Crystal	Space group	Functional	Result
Ba2HgP	Fm-3m	ML-DFT-r2SCAN	shear elastic modulus 19 GPa
Ir2ZnSb	I4/mmm	ML-r2SCAN+rVV10	formation enthalpy -0.1 eV per atom